Estimated by a model fitted to DFT

Cu<sub>3</sub>Sn(001) deposited on TiAl(110) by estimated r2SCAN+rVV10 -> work of separation (WoS) 2.59 J/m2
Ti<sub>5</sub>Si<sub>4</sub>(001) deposited on Ba<sub>2</sub>HfS<sub>4</sub>(001) by estimated r2SCAN+rVV10 (remark: this method failed a lab check: work of separation) -> work of separation (WoS) 1.56 J/m2
B<sub>6</sub>P(01-12) deposited on TlF(001) by estimated r2SCAN+rVV10 -> work of separation (WoS) 2.05 J/m2
I41/amd Mo2N(101) on F-43m ZnTe(110) by estimated r2SCAN+rVV10 (remark: this method failed a lab check: work of separation) -> work of separation (WoS) 2.07 J/m2
DyH<sub>2</sub>(110) deposited on Ca<sub>2</sub>GeO<sub>4</sub>(010) by estimated r2SCAN+rVV10 (remark: this method failed a lab check: work of separation) -> work of separation (WoS) 1.27 J/m2
Ce(001) on Mo-ended Mo2B(001) (CuAl2 structure) by estimated r2SCAN+rVV10 (remark: this method has passed no lab check, and failed one on pairs that react) -> interfacial cleavage energy 3.7 J/m2
Pm-3m VIr3(110) on Fm-3m Ca(100) by estimated r2SCAN+rVV10 -> work of separation (WoS) 3.01 J/m2
NaCl(100) deposited on BaAgSb(11-20) by estimated r2SCAN+rVV10 -> work of separation (WoS) 0.36 J/m2
Fm-3m GeTe(100) on R-3m CuCrO2(1-102) by estimated r2SCAN+rVV10 -> work of separation (WoS) 0.71 J/m2
monoclinic MoO<sub>2</sub>(100) deposited on Ti<sub>2</sub>O(0001) by estimated r2SCAN+rVV10 -> work of separation (WoS) 4.82 J/m2
Tc(10-11) deposited on Ti<sub>3</sub>Se<sub>4</sub>(10-10) by estimated r2SCAN+rVV10 -> work of separation (WoS) 2.2 J/m2
NiAl(110) deposited on tetragonal YSi<sub>2</sub>(001) by estimated r2SCAN+rVV10 -> work of separation (WoS) 2.52 J/m2
Ta<sub>2</sub>Se<sub>3</sub>(10-1) deposited on P<sub>2</sub>O<sub>5</sub>(100) by estimated r2SCAN+rVV10 (remark: this method failed a lab check: work of separation) -> work of separation (WoS) 0.25 J/m2
RuB<sub>2</sub>(100) deposited on RbTbSe<sub>2</sub>(0001) by estimated r2SCAN+rVV10 (remark: this method failed a lab check: work of separation) -> work of separation (WoS) 0.51 J/m2
Ti<sub>2</sub>GaC(0001) deposited on MgB<sub>4</sub>(001) by estimated r2SCAN+rVV10 (remark: this method failed a lab check: work of separation) -> work of separation (WoS) 4.81 J/m2
MoP(10-10) deposited on Hf<sub>2</sub>Si(001) by estimated r2SCAN+rVV10 -> work of separation (WoS) 4.34 J/m2
CuS(0001) deposited on zinc-blende BN(111)A by estimated r2SCAN+rVV10 (remark: this method failed a lab check: work of separation) -> work of separation (WoS) 1.19 J/m2
NbAs<sub>2</sub>(10-1) deposited on Mo<sub>2</sub>GaC(10-12) by estimated r2SCAN+rVV10 -> work of separation (WoS) 2.04 J/m2
Ta(110) deposited on Cs<sub>2</sub>SnCl<sub>6</sub>(111) by estimated r2SCAN+rVV10 (remark: this method failed a lab check: work of separation) -> work of separation (WoS) 1.86 J/m2
Mo(110) on B-terminated MgB<sub>2</sub>(10−14) by estimated r2SCAN+rVV10 (remark: this method has passed no lab check, and failed one on pairs that react) -> interfacial cleavage energy 3.44 J/m2
PrHg(100) deposited on OsAl<sub>2</sub>(001) by estimated r2SCAN+rVV10 (remark: this method failed a lab check: work of separation) -> work of separation (WoS) 2.41 J/m2
Er(10-10) deposited on YAlO<sub>3</sub>(001) by estimated r2SCAN+rVV10 (remark: this method failed a lab check: work of separation) -> work of separation (WoS) 2.43 J/m2
HfTe<sub>3</sub>(001) deposited on Pd<sub>20</sub>Te<sub>7</sub>(01-12) by estimated r2SCAN+rVV10 -> work of separation (WoS) 0.99 J/m2
CoGe<sub>2</sub>(110) deposited on CaAl<sub>4</sub>O<sub>7</sub>(100) by estimated r2SCAN+rVV10 (remark: this method failed a lab check: work of separation) -> work of separation (WoS) 0.81 J/m2
FeSi(100) deposited on PbTe(110) by estimated r2SCAN+rVV10 -> work of separation (WoS) 1.56 J/m2
ZnSiN<sub>2</sub>(100) deposited on LiC(101) by estimated r2SCAN+rVV10 -> work of separation (WoS) 1.59 J/m2
Ti<sub>5</sub>Te<sub>4</sub>(110) deposited on TiAl(101) by estimated r2SCAN+rVV10 -> work of separation (WoS) 1.62 J/m2
NbIr<sub>3</sub>(100) deposited on Ti<sub>5</sub>Al<sub>2</sub>C<sub>3</sub>(0001) by estimated r2SCAN+rVV10 -> work of separation (WoS) 6.42 J/m2
GaAs(110) deposited on orthorhombic SrZrO<sub>3</sub>(010) by estimated r2SCAN+rVV10 -> work of separation (WoS) 0.88 J/m2
Cu(100) deposited on HfPdSn(110) by estimated r2SCAN+rVV10 (remark: this method failed a lab check: work of separation) -> work of separation (WoS) 3.23 J/m2
LaGa<sub>2</sub>(10-11) deposited on BaSnO<sub>3</sub>(110) by estimated r2SCAN+rVV10 (remark: this method failed a lab check: work of separation) -> work of separation (WoS) 2.21 J/m2
RuAl(110) on SrMoO3(110) (cubic perovskite structure) by estimated r2SCAN+rVV10 (remark: this method has passed no lab check, and failed one on pairs that react) -> interfacial cleavage energy 2.09 J/m2